Machine-learning estimates, not calculations

α-quartz germanium dioxide, S_O-V_Ge pair by surrogate HSE → pairing energy (S_O× + V_Ge× → (S_O–V_Ge)×, isolated defects minus complex) 4.75 eV
2H-tungsten disulfide [P63/mmc, #194], Cl_S-Na_i pair by surrogate HSE → pairing energy (Cl_S× + Na_i• → (Cl_S–Na_i)•, isolated defects minus complex) -0.07 eV
monoclinic zirconia, B_Zr-In_Zr pair by surrogate HSE → pairing energy (Fermi level at the host's own trapped hole's level, isolated defects minus complex) 0.83 eV
zinc-blende gallium arsenide [F-43m, #216], C_As-Zr_Ga pair by estimated HSE → pairing energy (C_As′ + Zr_Ga• → (C_As–Zr_Ga)×, isolated defects minus complex) 0.49 eV